# Approximate values from a learned model for known or invented materials (not calculations)

RbPt2S3 (R-3m) was studied in ML-HSE06 hybrid DFT, where its estimated E_gap equals 2.18 eV.
Within ML-DFT (PBEsol), the (10-12) surface of CaRh3Pt2 (P6/mmm) is found to have a surface energy per unit area of 1.90 J/m^2.
Within ML-HSE06 hybrid DFT, Cs2CoP4O12 (P2_1/c) is found to have an estimated E_gap of 5.19 eV.
The (21-30) facet of VTaB4 (P6/mmm) was studied in ML-r2SCAN meta-GGA, where its work function φ equals 4.38 eV.